# Output of a DFT surrogate for real and hypothetical materials

With ML-r2SCAN meta-GGA, we obtain for NaBCl<sub>4</sub> (I-42m, tetragonal) (T/K = 300) an isotopically pure lattice thermal conductivity of 0.60 W/(m K). With ML-r2SCAN+D3, we obtain for amorphous As28Sb22Ge5Te33S12 (remark: a learned potential made the glass) an estimated gap without tail states of 1.14 eV.